Approximate values from a learned model for known or invented materials (not calculations)

Task: estimate the ML-r²SCAN result for monoclinic CsTlTe2Pt6Rh (Cm, #8).
Answer: ρλ 26 ×10⁻¹⁶ Ω m²

Q: What does ML-r²SCAN give for hexagonal SmMg2Ni9 (P63/mmc, #194)?
A: The ρλ is 16 ×10⁻¹⁶ Ω m².

Q: What does ML-r²SCAN give for Ta3Fe3PdAs4 (Pm)?
A: The ρλ is 54 ×10⁻¹⁶ Ω m².

Task: estimate the ML-r²SCAN result for tetragonal Nb2Co2IrRh3 (P4/mmm, #123).
Answer: ρλ 14 ×10⁻¹⁶ Ω m²